Estimates, from a fitted model

For each compound: ML-estimated highest zone-centre phonon frequency [cm⁻¹]; ML-estimated melting point T_m [K]; ML-estimated compression modulus [GPa]
CuAg2O3: 569, 946, 75
Ca4Nb2O9: 777, 2262, 128
Rb3NaCr2O8: 943, 1061, 30.7
P0.9Sb0.1: 482, 902, 32.2
Li2Sc2FeSiSe7: 442, 1195, 49.8
La3NiInSe7: 258, 1535, 51
H2As3Br11: 980, 304, 8.7
Ge5As6O25: 973, 1236, 60